# Estimates from a network trained on simulations

Within ML-HSE06, As3Ba2U (C2/m) is found to have an electronic permittivity of 11.
B on Sb's site in TaRuSb (F-43m) was studied in ML-r²SCAN with HSE06 band edges (remark: further charges may be stable), where its transition level above valence band (0/-1) equals 0.4 eV.
monolayer ZrS2 on ZrSiTe was studied in ML-r²SCAN+rVV10 with HSE06 band edges (remark: this method failed a lab check), where its electron barrier equals 0.3 eV.
K3CuO (Pm-3m) was studied in ML-r2SCAN, where its electronic permittivity by r2SCAN equals 4.0.
a Tl (0001)/GaN (10−10) (wurtzite structure) stack was studied in ML-r²SCAN+rVV10 with HSE06 band edges, where its electron barrier equals 1.3 eV.
The (110) surface of Cu2AuAsTe4 (I-42m) was studied in ML-r²SCAN+rVV10, where its work function equals 5.2 eV.
Within ML-r2SCAN, CRh2 (I-43d) is found to have a formation energy of 0.2 eV/atom.
Within ML-r2SCAN, AsBa2Cl2SbZn2 (P4mm) is found to have a hole mass of 0.5 m_e.
amorphous AlScHfOx (Al:Sc:Hf = 71:15:14) was studied in ML-r²SCAN+rVV10 (remark: a learned potential made the glass), where its formation energy equals -3.4 eV/atom.
an Al0.8125In0.1875Sb/Al0.9375In0.0625As heterostructure on GaSb(001) was studied in ML-HSE06+SOC (remark: this method failed a lab check), where its hole barrier from the first layer into the second equals 0.5 eV.
La2O7Po2 (Fd-3m) was studied in ML-r2SCAN, where its hole mass equals 1.0 m_e.
Within an ML model of a dielectric-dependent hybrid+SOC, a β-Ga1.25Al0.75O3/β-Al0.25In0.25Ga1.5O3 heterostructure on β-Al1.25Ga0.75O3(001) (remark: this method failed a lab check) is found to have a hole barrier from the first layer into the second of -0.1 eV.